Q: What does ML-r²SCAN+rVV10 give for ZrW$_{2}$O$_{8}$ (P2$_{1}$3, no. 198)?
A: The effective mass of electrons is 3.2 m₀.

Task: estimate the ML-r2SCAN result for AcZn$_{2}$VN$_{4}$ (Pm, no. 6).
Answer: effective mass of electrons 1.25 m₀

Task: estimate the ML-r2SCAN result for MgZnSb$_{2}$ (Pca2$_{1}$, no. 29).
Answer: effective mass of electrons 0.245 m₀

Task: estimate the ML-r2SCAN result for Ca$_{7}$H$_{12}$I$_{2}$ (P$\bar{6}$, no. 174).
Answer: effective mass of electrons 3.3 m₀

Q: What does ML-r2SCAN give for Mn3ZnCu3PtF24 (R-3)?
A: The effective mass of electrons is 6.0 m₀.

Task: estimate the ML-r²SCAN+rVV10 result for ThMg$_{2}$Ga$_{2}$TeI$_{8}$ (P$\bar{1}$, no. 2).
Answer: effective mass of electrons 2.33 m₀

Task: estimate the ML-r²SCAN+rVV10 result for Cs$_{2}$BiTlTe$_{4}$ (I$\bar{4}$, no. 82).
Answer: effective mass of electrons 0.41 m₀

Q: What does ML-r²SCAN+rVV10 give for C$_{10}$H$_{8}$CdN$_{6}$Se$_{2}$ (P2$_{1}$/c, no. 14)?
A: The effective mass of electrons is 6.0 m₀.

Task: estimate the ML-r²SCAN+rVV10 result for Na$_{2}$ZnSe$_{2}$ (C2/c, no. 15).
Answer: effective mass of electrons 0.213 m₀

Task: estimate the ML-r2SCAN result for CaGa$_{2}$Cu$_{2}$O$_{6}$ (Pmma, no. 51).
Answer: effective mass of electrons 2.54 m₀

Task: estimate the ML-r²SCAN+U+rVV10 result for K$_{2}$PbFeCl$_{6}$ (R$\bar{3}$, no. 148).
Answer: effective mass of electrons 6.6 m₀

Task: estimate the ML-r2SCAN result for Er$_{2}$CuBi$_{4}$O$_{10}$ (P2$_{1}$/c, no. 14).
Answer: effective mass of electrons 9.8 m₀

Q: What does ML-r2SCAN give for TlS$_{2}$IO$_{8}$ (C2/m, no. 12)?
A: The effective mass of electrons is 1.57 m₀.

Q: What does ML-r2SCAN give for La$_{5}$ScN$_{6}$ (C2/m, no. 12)?
A: The effective mass of electrons is 0.29 m₀.

Task: estimate the ML-r2SCAN result for Pa$_{12}$CrO$_{33}$ (P1, no. 1).
Answer: effective mass of electrons 24.4 m₀

Task: estimate the ML-r²SCAN+U result for Sr$_{2}$MoO$_{4}$ (Pbca, no. 61).
Answer: effective mass of electrons 2.50 m₀

Q: What does ML-r2SCAN give for LuY3O6 (C2)?
A: The effective mass of electrons is 0.55 m₀.

Q: What does ML-r²SCAN+rVV10 give for K$_{8}$Pu$_{4}$PBr$_{5}$Cl$_{8}$ (P$\bar{1}$, no. 2)?
A: The effective mass of electrons is 11.4 m₀.

Task: estimate the ML-r²SCAN+rVV10 result for Cs$_{3}$KSr$_{4}$Y$_{4}$Cl$_{24}$ (P3, no. 143).
Answer: effective mass of electrons 6.9 m₀

Task: estimate the ML-r²SCAN+rVV10 result for Rh$_{3}$TeBr$_{7}$ (P3m1, no. 156).
Answer: effective mass of electrons 1.14 m₀

Task: estimate the ML-r²SCAN+U result for Sr$_{2}$LaWO$_{6}$ (P$\bar{1}$, no. 2).
Answer: effective mass of electrons 1.15 m₀

Q: What does ML-r2SCAN give for Ba$_{2}$PN$_{3}$ (Cmcm, no. 63)?
A: The effective mass of electrons is 0.61 m₀.

Task: estimate the ML-r2SCAN result for Na$_{3}$UBi$_{2}$S$_{6}$ (C2/m, no. 12).
Answer: effective mass of electrons 0.91 m₀

Q: What does ML-r²SCAN+rVV10 give for Cs$_{2}$Cd$_{3}$Cl$_{8}$ (C2/m, no. 12)?
A: The effective mass of electrons is 0.47 m₀.